Surrogate-model predictions

With surrogate r2SCAN+rVV10, we obtain for P4/mmm FePt(001) on Pm-3m SrTiO3(110) (remark: this method failed a lab check: work of separation) an ideal work of separation (W_sep) of 1.7 J/m^2.